Surrogate-model predictions

Task: estimate the ML-predicted r2SCAN+rVV10 result for a P4/mbm Hf3Si2(110)/Pnma P2O5(100) junction (remark: this method failed a lab check: work of separation).
Answer: ideal work of separation (W_sep) 1 J/m2

Task: estimate the ML-predicted r2SCAN+rVV10 result for a C2/m AlNbO4(110)/I4/mcm Ba3SiO5(112) junction.
Answer: ideal work of separation (W_sep) 1.06 J/m2

Task: estimate the ML-predicted r2SCAN+rVV10 result for a P4/mmm FeNi(101)/Im-3m Fe(110) junction.
Answer: ideal work of separation (W_sep) 4.94 J/m2

Q: What does ML-predicted r2SCAN+rVV10 give for Pm-3n V3Si(100) on I4/mmm MoSi2(001)?
A: The ideal work of separation (W_sep) is 4.27 J/m2.

Q: What does ML-predicted r2SCAN+rVV10 give for a Cmcm YSi(010)/F-43m NbRuSb(110) junction (remark: this method failed a lab check: work of separation)?
A: The ideal work of separation (W_sep) is 2.33 J/m2.

Q: What does ML-predicted r2SCAN+rVV10 give for P63/mmc WSe2(0001) on P21/c Bi2O3(010)?
A: The ideal work of separation (W_sep) is 0.24 J/m2.

Task: estimate the ML-predicted r2SCAN+rVV10 result for a Cmcm Sr3Sn2O7(100)/Fdd2 Sr3P4(110) junction.
Answer: ideal work of separation (W_sep) 0.81 J/m2

Task: estimate the ML-predicted r2SCAN+rVV10 result for an I41md NbAs(103)/Ia-3 Y2O3(110) junction (remark: this method failed a lab check: work of separation).
Answer: ideal work of separation (W_sep) 1.27 J/m2

Q: What does ML-predicted r2SCAN+rVV10 give for a Pnma LaBO3(100)/Pnma NaMgF3(010) junction?
A: The ideal work of separation (W_sep) is 1.04 J/m2.

Task: estimate the ML-predicted r2SCAN+rVV10 result for an Im-3m Ta(110)/R-3c LaCuO3(10-14) junction.
Answer: ideal work of separation (W_sep) 6.2 J/m2

Q: What does ML-predicted r2SCAN+rVV10 give for a Pm-3m TmAu(100)/R-3m Ti5Al2C3(0001) junction?
A: The ideal work of separation (W_sep) is 3.61 J/m2.

Task: estimate the ML-predicted r2SCAN+rVV10 result for an Imm2 Cu2SnTe3(101)/Fm-3m Ir(111) junction.
Answer: ideal work of separation (W_sep) 2.34 J/m2

Q: What does ML-predicted r2SCAN+rVV10 give for Pm-3m TbMg(111) on P63/mmc CrSb(0001)?
A: The ideal work of separation (W_sep) is 2.37 J/m2.

Task: estimate the ML-predicted r2SCAN+rVV10 result for a P63mc CdBr2(0001)/Pnma Ca3SiO(110) junction.
Answer: ideal work of separation (W_sep) 0.42 J/m2

Task: estimate the ML-predicted r2SCAN+rVV10 result for a Fm-3m Ca(110)/Pm-3m ScAl3(100) junction.
Answer: ideal work of separation (W_sep) 1.7 J/m2

Q: What does ML-predicted r2SCAN+rVV10 give for P42/nmc HfO2(001) on I-42d SiO2(101)?
A: The ideal work of separation (W_sep) is 2.63 J/m2.